# Output of a DFT surrogate for possibly hypothetical materials

- Sb2Mo3Rh [P63/mmc]: ML-DFT-r2SCAN lowest plasma frequency 2.34 eV
- NbY6Ir2 [P42/mnm]: ML-DFT-r2SCAN lowest plasma frequency 1.61 eV
- Rh2PdIn [P4/mmm]: ML-DFT-r2SCAN lowest plasma frequency 4.81 eV
- CaMg$_4$Sb$_2$Sn$_3$Ti$_3$ [Cmmm]: ML-DFT-r2SCAN lowest plasma frequency 0.99 eV
- AuGa$_3$Ge$_2$RuY$_2$ [Imm2]: ML-DFT-r2SCAN lowest plasma frequency 2.50 eV
- Ag$_2$AlInZn [Imm2]: ML-DFT-r2SCAN lowest plasma frequency 6.27 eV
- Ag$_3$Ga$_3$Zn [P6$_3$/m]: ML-DFT-r2SCAN lowest plasma frequency 5.66 eV
- Co$_3$Ga$_4$Ge [Pmm2]: ML-DFT-r2SCAN lowest plasma frequency 1.93 eV
- ScYIr2Ge4 [Amm2]: ML-DFT-r2SCAN lowest plasma frequency 2.67 eV
- Bi$_2$La$_2$PdRh [Immm]: ML-DFT-r2SCAN lowest plasma frequency 1.83 eV
- RuPdPt6 [C2/m]: ML-DFT-r2SCAN lowest plasma frequency 3.95 eV
- Na$_2$PtSr$_3$ [Cmmm]: ML-DFT-r2SCAN lowest plasma frequency 2.85 eV
- Sb$_4$Te$_3$ [R$\bar{3}$m]: ML-r2SCAN+rVV10 lowest plasma frequency 0.66 eV
- AlGe$_5$Ti$_4$Zn$_2$ [I$\bar{4}$m2]: ML-DFT-r2SCAN lowest plasma frequency 2.01 eV
- VCoNi6 [Amm2]: ML-DFT-r2SCAN lowest plasma frequency 2.82 eV
- Mg3FeRh4 [Pmmm]: ML-DFT-r2SCAN lowest plasma frequency 3.80 eV